Surrogate-model predictions

With ML-r2SCAN+rVV10, we obtain for cubic CaS(100) grown on rhombohedral Al$_{4}$C$_{3}$(0001) a work of separation of 0.6 J/m^2. Calculations on K(110) on Ni2Si(101) (Co2Si structure) with ML-r2SCAN+rVV10 (remark: this method has passed no lab check, and failed one on pairs that react) yield a work of separation of 1.3 J/m^2. With ML-r2SCAN+rVV10, we obtain for rhombohedral Sb$_{2}$Te$_{2}$Se(0001) grown on rhombohedral Bi$_{2}$Te$_{2}$S(0001) a work of separation of 0.3 J/m^2. Calculations on orthorhombic ZrPtGe(001) grown on cubic Ir(100) with ML-r2SCAN+rVV10 yield a work of separation of 4.6 J/m^2. With ML-r2SCAN+rVV10, we obtain for tetragonal NbTe$_{4}$(100) grown on orthorhombic SrY$_{2}$O$_{4}$(001) (remark: this method failed a lab check: work of separation) a work of separation of 0.6 J/m^2. With ML-r2SCAN+rVV10, we obtain for orthorhombic Cr$_{3}$C$_{2}$(001) grown on trigonal Ta$_{2}$C(0001) a work of separation of 5.4 J/m^2. Calculations on orthorhombic Bi$_{2}$O$_{2}$S(110) grown on hexagonal ZnS(10-10) with ML-r2SCAN+rVV10 yield a work of separation of 0.7 J/m^2. Calculations on P4/nmm CuMnAs(100) on I4/m Nb21S8(110) with ML-r2SCAN+rVV10 yield a work of separation of 2.9 J/m^2. With ML-r2SCAN+rVV10, we obtain for Pm-3m SrHg(100) on I41/amd YSi2(103) a work of separation of 1.5 J/m^2. Calculations on cubic Co(110) grown on cubic Ni(111) with ML-r2SCAN+rVV10 yield a work of separation of 3.9 J/m^2. With ML-r2SCAN+rVV10, we obtain for trigonal SrZn$_{2}$As$_{2}$(10-11) grown on cubic BaSnO$_{3}$(100) a work of separation of 1.6 J/m^2. With ML-r2SCAN+rVV10, we obtain for cubic Al(110) grown on cubic Si(100) (remark: this method failed a lab check: work of separation) a work of separation of 1.9 J/m^2. Calculations on orthorhombic BaMgF$_{4}$(010) grown on tetragonal Ba$_{2}$ZnN$_{2}$(001) with ML-r2SCAN+rVV10 yield a work of separation of 0.7 J/m^2. Calculations on rhombohedral PtCoO$_{2}$(0001) grown on cubic SrHg(100) with ML-r2SCAN+rVV10 yield a work of separation of 4.6 J/m^2. With ML-r2SCAN+rVV10, we obtain for I4/mcm SrS2(112) on Pa-3 PtAs2(100) a work of separation of 0.9 J/m^2. With ML-r2SCAN+rVV10, we obtain for hexagonal ZrTe(11-20) grown on cubic Pd$_{3}$Sn(100) a work of separation of 2.6 J/m^2.